Machine-learning estimates, not calculations

Within ML-estimated r2SCAN+rVV10, AlGaN$_{2}$(010) (Pmc2$_{1}$) [wurtzite (10-10)] covered by Os(10$\bar{1}$0) (P6$_{3}$/mmc) (remark: this method failed a lab check: work of separation) is found to have an ideal work of separation (W$_{sep}$) of 2.9 J/m^2.